| compound | method | free energy of segregation to grain boundaries [eV] |
|---|---|---|
| Ir(Mg) alloy at 400 K | ML-DFT-r2SCAN | -0.48 |